At the ML-r2SCAN+rVV10 level, FeCuSbI (C2/m) shows an energy by which FM order is favored over the best competing order of -52 meV per magnetic atom.
According to ML-r2SCAN+U, Mo3GaV3Li2O12 (P4322) has an energy by which FM order is favored over the best competing order of -122 meV per magnetic atom.